Surrogate-model predictions

zinc-blende ZnSe (F$\bar{4}$3m), migration of the beryllium interstitial, doubly positive | surrogate DFT (r2SCAN) | migration barrier: 0.69 eV
beta-Si3N4 (P63/m), I on N's site next to Mg on Si's site | surrogate hybrid DFT (HSE06) | complex binding energy (Fermi level in the middle of the gap, positive means attraction): 3.1 eV
rhombohedral yttrium oxyfluoride (R$\bar{3}$m), migration of the antimony interstitial, triply positive | ML-hybrid DFT (HSE06) | migration barrier: 1.99 eV
beta-Ga2O3 (C2/m), Zr on Ga's site next to interstitial F | ML-hybrid DFT (HSE06) | complex binding energy (Zr$_\text{Ga}^{+1}$ + F$_\text{i}^{0}$ -> (Zr$_\text{Ga}$-F$_\text{i}$)$^{+1}$, positive means attraction): 0.45 eV
α-quartz SiO2 (P3221), Br on O's site next to interstitial Cu | estimated hybrid DFT (HSE06) | complex binding energy (Fermi level in the middle of the gap, positive means attraction): -0.77 eV
zircon (ZrSiO$_4$), aluminum-nickel pair (AlZr–NiZr) | estimated hybrid DFT (HSE06) (remark: shallow levels aren't counted) | (0/-1) acceptor level above the valence band: 1.14 eV
monoclinic zirconium dioxide, scandium-potassium pair (Sc$_\text{Zr}$–K$_\text{i}$) | ML-estimated hybrid DFT (HSE06) (remark: shallow levels aren't counted) | (+1/0) donor level above the valence band: 0.42 eV
diamond-cubic Ge (Fd-3m), In on Ge's site next to interstitial vanadium (V, which isn't a vacancy) | estimated hybrid DFT (HSE06) (remark: shallow levels aren't counted) | (+1/0) donor level below the conduction band: 0.2 eV